## CaC2O4 (space group Pmna), F on O's site
ML-r²SCAN with HSE06 band edges results
remark: further charges may be stable
transition level above valence band (0/-1): 4.71 eV

## gamma-Mg2GeO4, N_{O}
ML-HSE results
remark: further charges may be stable
transition level above valence band (0/-1): 3.12 eV

## Ca2GeO4 (space group P2_1/c, monoclinic), B_{Ge}
ML-HSE results
remark: further charges may be stable
transition level above valence band (0/-1): 1.52 eV

## In2GaAlO6 (space group Pna2_1, orthorhombic), Va_{O}
ML-DD-RSH-CAM results
remark: further charges may be stable
transition level above valence band (0/-1): 4.96 eV

## SrBaSi (space group Pnma, orthorhombic), Li_{Sr}
ML-r²SCAN with HSE06 band edges results
remark: further charges may be stable
transition level above valence band (0/-1): 0.00 eV

## CaNb3Zn3H17C9O16 (space group P3), interstitial O
ML-DD-RSH-CAM results
remark: further charges may be stable
transition level above valence band (0/-1): 4.08 eV

## Zn(IO3)2 (space group P2_1, monoclinic), I_{Zn}
ML-HSE results
remark: further charges may be stable
transition level above valence band (0/-1): 3.36 eV

## Bi2ZrO5 (space group Cmcm), interstitial Bi
ML-r²SCAN with HSE06 band edges results
remark: further charges may be stable
transition level above valence band (0/-1): 2.64 eV

## Ca3SiO (space group Pnma), N on O's site
ML-HSE results
remark: further charges may be stable
transition level above valence band (0/-1): 0.00 eV

## Li2BaS2 (space group P-3m1), P on S's site
ML-r²SCAN+rVV10 with HSE06 band edges results
remark: further charges may be stable
transition level above valence band (0/-1): 1.70 eV

## Lu5AlS9 (space group P-1, triclinic), Al_{Lu}
ML-r²SCAN with HSE06 band edges results
remark: further charges may be stable
transition level above valence band (0/-1): 3.02 eV

## SrSnTeO6 (space group P312, trigonal), Li_{Sr}
ML-r²SCAN with HSE06 band edges results
remark: further charges may be stable
transition level above valence band (0/-1): 1.46 eV

## Na2HfSi2O7 (space group P-1), Al on Si's site
ML-r²SCAN with HSE06 band edges results
remark: further charges may be stable
transition level above valence band (0/-1): 1.63 eV

## Lu2CdO4 (space group Pnma, orthorhombic), Va_{Lu}
ML-HSE results
remark: further charges may be stable
transition level above valence band (0/-1): 1.06 eV

## AgAlS2 (space group I-42d, tetragonal), P_{S}
ML-r²SCAN with HSE06 band edges results
remark: further charges may be stable
transition level above valence band (0/-1): 1.56 eV

## Sr2CuO2Br (space group R-3m), Li on Sr's site
ML-DD-RSH-CAM results
remark: further charges may be stable
transition level above valence band (0/-1): 2.12 eV